Surrogate-model predictions for real and hypothetical materials.

We ran ML-r2SCAN with HSE06's shift on a-(Nb₂O₅)₀.₇₁(Al₂O₃)₀.₂₉ (remark: a learned potential made the glass; this method failed a lab check) and found that its predicted Eg (Tauc) is 4.28 eV. When amorphous Si11Ge4Te72S13 is calculated with ML-r2SCAN with HSE06's shift (remark: a learned potential made the glass; this method failed a lab check), the predicted Eg (Tauc) is 0.68 eV.